Crystal & Symmetry & Functional & Formation energy [eV/atom] \\
\hline
MgTiZn2 & Pmmn & ML-DFT-r2SCAN & -0.14 \\
Ta2Co5RhO2 & P4/mbm, no. 127 & ML-DFT-r2SCAN & -0.67 \\
K4U2V2O13 & Pmmn, no. 59 & ML-DFT-r2SCAN & -2.86 \\
Dy3Ir4Ge13 & R-3m, no. 166 & ML-DFT-r2SCAN & -0.53 \\
MgZrAs2Se6 & Pmc21 & ML-r2SCAN+rVV10 & -0.80 \\
Sc5V4Zn8 & R3, no. 146 & ML-DFT-r2SCAN & -0.21 \\
Ca6Rh2N & P2_1/c, no. 14 & ML-DFT-r2SCAN & -0.49 \\
CaSn4 & Imma, no. 74 & ML-DFT-r2SCAN & -0.21 \\